Estimates for ideal, clean interfaces

Within estimated r²SCAN+rVV10, a B2 TbMg(100)/tetragonal ZnCN2(110) junction (remark: this method failed a lab check: work of separation) is found to have an interface separation energy of 2.1 J m-2.

Within estimated r²SCAN+rVV10, a bcc Ta(111)/rhombohedral Ti5Al2C3(0001) junction is found to have an interface separation energy of 3.9 J m-2.

Within estimated r²SCAN+rVV10, a bcc Li(110)/cubic BaO(100) junction (remark: this method failed a lab check: work of separation) is found to have an interface separation energy of 0.7 J m-2.

Within estimated r²SCAN+rVV10, a CsCl-type PrCd(111)/palmierite-type Sr3V2O8(0001) junction (remark: this method failed a lab check: work of separation) is found to have an interface separation energy of 1.5 J m-2.

Within estimated r²SCAN+rVV10, P63/mmc Ti3SiC2(0001) on P21 HfZrO4(001) [ferroelectric hafnia (100)] (remark: this method failed a lab check: work of separation) is found to have an interface separation energy of 3.3 J m-2.

a L12 VIr3(110)/tetragonal SnO2(110) junction was studied in estimated r²SCAN+rVV10 (remark: this method failed a lab check: work of separation), where its interface separation energy equals 2 J m-2.

a TiSi2-type RuAl2(001)/orthorhombic Sc2Se3(001) junction was studied in estimated r²SCAN+rVV10, where its interface separation energy equals 1.1 J m-2.

Within estimated r²SCAN+rVV10, a monoclinic ZrS3(001)/α-CdP2(100) junction is found to have an interface separation energy of 0.4 J m-2.